Output of a DFT surrogate for real and hypothetical materials

[ML-r2SCAN+U] K₄AgPu₃O₁₂ [C2/m] (remark: without LO-TO splitting): highest phonon wavenumber at q = 0 (without LO–TO splitting) = 725 cm⁻¹
[ML-r2SCAN+rVV10] CrAgP₂Se₆ homobilayer (remark: this method failed a lab check): interlayer separation energy = 0.262 J/m²
[ML-HSE06] BaPdS₂ [Cmcm], rhodium-on-sulfur substitution (Rh_{S}) (remark: further charges may be stable): acceptor ionization energy (-/0) = 1.12 eV
[ML-r2SCAN+rVV10] (100)-oriented thallium antimony ditelluride surface [Fd3̄m]: E_vac − E_VBM = 4.49 eV
[ML-r2SCAN] (105)-oriented Cu₇Ag surface [I4/mmm]: workfunction = 4.58 eV
[ML-r2SCAN] Nb₆CuGa [Pm3̄]: E_f = -0.09 eV per atom
[ML-r2SCAN+U] NaNiVF₇ [P2₁]: valence-band hole effective mass = 29.7 mₑ
[ML-r2SCAN+rVV10 with HSE06 band edges] As₂Te₃(001) [C2/m]/YOF(0001) [R3̄m] stack: VBM of As₂Te₃ relative to YOF = 2.57 eV
[ML-r2SCAN+rVV10] Cu(111) [Fm3̄m] on a BAs(110) [F4̄3m] substrate (remark: this method failed a lab check): work of interfacial separation = 2.03 J/m²
[ML-r2SCAN+rVV10] CoAl(110) on In2O3(110) (bixbyite structure) (remark: this method failed a lab check): work of separation (WoS) = 2.04 J/m²
[ML-PBEsol] Mg₄InSn₃Ge₃ [P1]: E_f = -0.05 eV per atom
[ML-r2SCAN] fcc palladium, Sc in dilute solid solution: E_sol relative to the pure solute element = -3.69 eV